Estimated by a model fitted to DFT

We ran ML-estimated HSE on a Cr interstitial neighboring a vanadium interstitial in ferroelectric orthorhombic HfO2 and found that its binding energy of the complex (Cr_i⁺² + vanadium_i⁺² → (Cr_i-vanadium_i)⁺⁴, isolated defects minus complex) is -0.39 eV.
We ran ML-HSE06 on N on Si's site next to W on Si's site in 3C-SiC in F-43m and found that its binding energy (positive if they attract) (between neutral defects) is 0.85 eV.